* Sr2VN3 (space group Cmce, orthorhombic), point defect v_V: ML-HSE (remark: further charges may be stable) (+/0) level relative to the valence band maximum 1.9 eV
* amorphous Ga11Si13Ta18S58: ML-r2SCAN+rVV10 (remark: a learned potential made the glass) E_form -0.8 eV per atom
* Sc2ZrAgO (space group P4/mmm), (001) surface: ML-r²SCAN work function φ 3.1 eV
* Rb2NpS3 (space group C2/m, monoclinic): ML-r2SCAN+rVV10 mh 12 m0
* Ga8P7N (space group F-43m, cubic), point defect V_Ga^×, Ga-rich: ML-r²SCAN energy of formation 3.4 eV
* IrZr5 (space group Cmmm, orthorhombic): ML-r²SCAN modulus of rigidity (G) 44 GPa
* La2Ag3Ga6 (space group Cmcm, orthorhombic): ML-r²SCAN E_form -0.5 eV per atom
* Pm-3m HoHg(100) on Fm-3m NiO(100): ML-r2SCAN+rVV10 with HSE06 band edges (remark: this method failed a lab check; 4f levels left out) n-type barrier height 2.3 eV